Compound, Symmetry, System, Method, Remark, Result
In2SnO5, Cmcm, "Br on O's site, in the growth that favours it most", ML-r2SCAN with HSE06 band edges, further charges may be stable, defect formation energy at mid-gap 0.2 eV
ScVO4, I41/amd, "Sn on V's site, in the growth that favours it most", ML-r2SCAN with HSE06 band edges, further charges may be stable, defect formation energy at mid-gap 2.7 eV
K1 S2 Y1, "R-3m, #166", "point defect H_i, Δμ at the growth limit of lowest defect ΔH_f", ML-r2SCAN+rVV10 with HSE06 band edges, further charges may be stable, defect formation energy at mid-gap 1.7 eV
Hf2ON2, P1, interstitial F, "an ML model of the study of a defect (r2SCAN, against HSE06's band edges)", further charges may be stable, defect formation energy at mid-gap under the most favorable growth conditions 2.0 eV
As4 In2 Sn1 Zn1, "I-42m, #121", "point defect Sb_Sn, Δμ at the growth limit of lowest defect ΔH_f", ML-r2SCAN+rVV10 with HSE06 band edges, further charges may be stable, defect formation energy at mid-gap 0.4 eV
B3 O6 Y1, "Ibam, #72", "point defect Zr_Y, Δμ at the growth limit of lowest defect ΔH_f", ML-r2SCAN with HSE06 band edges, further charges may be stable, defect formation energy at mid-gap 0.8 eV
In4 P4 S1 Zn1, "R3m, #160", point defect Ru_P, "an ML model of the study of a defect (r2SCAN+rVV10, against HSE06's band edges)", further charges may be stable, defect formation energy at mid-gap under the most favorable growth conditions 2.4 eV
CaMoO4, I41/a, "Cl on O's site, in the growth that favours it most", ML-r2SCAN with HSE06 band edges, further charges may be stable, defect formation energy at mid-gap 1.2 eV